Estimates from a network trained on simulations for known or invented materials

The (001) facet of K3LiAg2Bi2 [C2/m] was studied in ML-r²SCAN, where its ionisation energy equals 2.83 eV.

ScGa3N4 [Cmc21] was studied in ML-HSE06, where its formation energy equals -0.80 eV atom⁻¹.

Pt7ZnNi2 [I4/mmm] was studied in ML-r²SCAN, where its predicted energy gap equals 0.00 eV.

Ag2ZrF6 [C2/c] was studied in ML-HSE06, where its predicted energy gap equals 4.37 eV.

the interface of β-Al0.5In0.25Ga1.25O3 with β-(Al0.75Ga0.25)2O3 (substrate: β-Ga2O3(010)) was studied in an ML model of a dielectric-dependent hybrid with spin–orbit coupling (remark: this method failed a lab check), where its Ev(β-Al0.5In0.25Ga1.25O3) - Ev(β-Al1.5Ga0.5O3) equals 0.23 eV.

the Sc(0001)–single-layer SnS interface was studied in ML-r2SCAN+rVV10 with HSE06 band edges (remark: this method failed a lab check), where its n-SBH equals 0.95 eV.

Within ML-r2SCAN+rVV10, a BaSe(100)/Sb2Te3(0001) junction (remark: this method failed a lab check) is found to have a work of interfacial separation of 0.33 J/m2.

a GaP(110)/LuNiSb(110) junction was studied in ML-r2SCAN+rVV10 (remark: this method failed a lab check), where its work of interfacial separation equals 1.41 J/m2.

Within ML-r2SCAN+rVV10, RaSnS3 [I4/mcm] is found to have a rigidity modulus of 30.7 GPa.

Within ML-r²SCAN, NaYF4 [I41/amd] (remark: without LO-TO splitting) is found to have a highest Γ-point phonon frequency of 450 cm⁻¹.

a-La13Se62S25 (at.%) was studied in ML-r2SCAN+rVV10 (remark: a learned potential made the glass), where its ΔE_form equals -0.35 eV atom⁻¹.

Within ML-r²SCAN, MnSePt2Al4 [Imm2] is found to have a K0 of 100 GPa.

Within ML-HSE06, Mg substituting for Al (MgAl) in Sr2AlSiP [P21/m] (remark: further charges may be stable) is found to have an E(0/-) - E_VBM of 0.03 eV.

Within ML-r²SCAN, amorphous Co53Ni24Zr17Al6 (remark: a learned potential made the glass) is found to have a dens. of 8.08 g/cm^3.

Within ML-r2SCAN+rVV10, the (01-12) facet of InGe3Te [P3m1] is found to have a specific surface energy of 0.74 J/m2.

Mg4Ti5O14 [C2/c] was studied in ML-r²SCAN, where its CBM effective mass equals 3.6 m₀.

amorphous ZrO2 with a crystalline MoTiC2 overlayer was studied in ML-r²SCAN (remark: a learned potential made the glass; this method failed a lab check), where its effective gate work function φm,eff equals 4.19 eV.

The (010) facet of Sm2PdAu [Pmmm] was studied in ML-r²SCAN, where its WF equals 3.31 eV.

Mg5Al2Fe21Pd18 [R-3] was studied in ML-r²SCAN, where its K0 equals 149 GPa.

Within ML-r²SCAN, the (110) facet of Rb2LiScH6 [Fm-3m] is found to have an ionisation energy of 5.20 eV.

Sr2Zr5N8 [C2/m] was studied in ML-r²SCAN, where its static dielectric constant ε0 equals 75.

Within ML-r2SCAN+U and HSE06, La2NiCeO6 [P21/c] is found to have an ion-clamped dielectric constant of 4.72.

HfTi5Bi2 [P4/mmm] was studied in ML-r²SCAN, where its Drude plasma energy ħΩ_p equals 2.37 eV.

amorphous Co57Fe17B26 alloy (at.%) was studied in ML-r²SCAN (remark: a learned potential made the glass; the modulus is about 15% above a fully relaxed glass's), where its Young's modulus (Y) equals 194 GPa.

Within ML-r²SCAN, Rb2AcNpO6 [Fm-3m] (temperature: 300) is found to have an isotropic average of the lattice thermal conductivity tensor at room temperature without isotopic disorder (phonon Boltzmann equation, r2SCAN meta-GGA) of 3.6 W/m-K.

Within ML-r2SCAN+rVV10, double-layer LaCl3 (remark: this method failed a lab check) is found to have an interlayer separation energy of 0.312 J/m2.

RhAs on a SiGe(110) substrate was studied in ML-r2SCAN with HSE06 band edges (remark: this method failed a lab check), where its n-SBH equals 0.76 eV.

a Pb(100)/PbZrO3(001) stack was studied in ML-r2SCAN+rVV10 with HSE06 band edges (remark: this method failed a lab check), where its n-SBH equals 0.86 eV.

Within ML-r2SCAN+rVV10, bilayer Ni2BiTe2 (remark: this method failed a lab check) is found to have an interlayer separation energy of 0.443 J/m2.

Nb3Sb2Te5 [P42/mnm] was studied in ML-r²SCAN, where its isotropic average of the lattice thermal conductivity tensor at room temperature without isotopic disorder (phonon Boltzmann equation, r2SCAN meta-GGA) equals 9.2 W/m-K.

a Ni(111)/Nb-terminated NbB2(0001) stack was studied in ML-r2SCAN+rVV10 (remark: this method failed a lab check), where its work of separation (WoS) equals 5.42 J/m2.

Within ML-r2SCAN+rVV10, a Pb(001)/VC(110) stack (remark: this method failed a lab check) is found to have a work of separation (WoS) of 1.91 J/m2.